- Ga(010) coating on C49-structured TiSi$_2$(001): ML-r2SCAN+rVV10 (remark: this method failed a lab check) work of adhesion (at most twice the metal's surface energy) 2.03 J/m²
- CuAu(101) on AlN(10−10) (wurtzite structure): ML-r2SCAN+rVV10 (remark: this method failed a lab check) work of adhesion (at most twice the metal's surface energy) 1.91 J/m²
- Mo(110) on GaN(10−10) (wurtzite structure): ML-r2SCAN+rVV10 (remark: this method failed a lab check) work of adhesion (at most twice the metal's surface energy) 2.85 J/m²
- K(110) on Mo-ended MoB2(0001) (rhombohedral MoB2 structure): ML-r2SCAN+rVV10 (remark: this method failed a lab check) work of adhesion (at most twice the metal's surface energy) 0.261 J/m²